# Surrogate-model predictions

Nb6I13At (No. 36) was studied in ML-r2SCAN+rVV10, where its bulk modulus equals 18.5 GPa.